# Machine-learning estimates for materials that may not exist (not simulated directly)

ML-r2SCAN+rVV10 predicts that Ba6Co3SiBi3Mo2S21 (No. 62) has a m_h* of 7.4 m_e. ML-r2SCAN+rVV10 predicts that a-Al2O3-SiO2-GeO2 (molar ratio 41.8:29.8:28.4) (remark: a learned potential made the glass) has an energy of formation ΔE_f of -2.80 eV/atom. ML-HSE06 predicts that the point defect F(Se) in WSeS (No. 160) (remark: further charges may be stable) has a (0/-) defect level above the top of the valence band of 1.34 eV. ML-r2SCAN+rVV10 predicts that the (10-17) surface of Ca3Hg2P2Se2 (No. 166) has an IP of 4.36 eV.